Surrogate-model predictions

monoclinic hafnium dioxide (P21/c, No. 14), Be_Hf–O_i center by ML-predicted HSE06 => binding energy (positive if they attract) (Be_Hf(-2) + O_i(-2) → Be_Hf–O_i(-4)) -0.3 eV
β-carborundum, Ga_Si–Ga_Si center by ML-estimated HSE06 (remark: shallow levels aren't counted) => transition level above valence band (0/-1) 0.32 eV
diamond cubic elemental silicon (Fd-3m, No. 227), Cr_Si–Pt_Si center by ML-estimated HSE06 => binding energy (positive if they attract) (Cr_Si(+1) + Pt_Si(+1) → Cr_Si–Pt_Si(+2)) 0.75 eV
α-aluminium oxide, Ge_Al–Sr_Al center by surrogate HSE06 (remark: shallow levels aren't counted) => transition level above valence band (0/-2) 6.05 eV
α-gallium mononitride, Cd_Ga–Y_Ga center by ML-HSE06 => binding energy (positive if they attract) (Cd_Ga(0) + Y_Ga(0) → Cd_Ga–Y_Ga(0)) 0.04 eV
monoclinic gallia, In_Ga–Se_O center by ML-HSE06 => binding energy (positive if they attract) (Fermi level at the conduction band's bottom) -0.1 eV
wurtzite aluminium nitride, Ti_Al–Co_i center by surrogate HSE06 (remark: shallow levels aren't counted) => transition level above valence band (+2/+1) 2.64 eV
monoclinic zirconium oxide, Na_i–Na_i center by ML-predicted HSE06 (remark: shallow levels aren't counted) => transition level above valence band (+2/0) 4.85 eV
α-quartz silicon(IV) oxide (P3221, No. 154), Sc_Si–V_O center by estimated HSE06 => binding energy (positive if they attract) (Fermi level at the valence band's top) 2.19 eV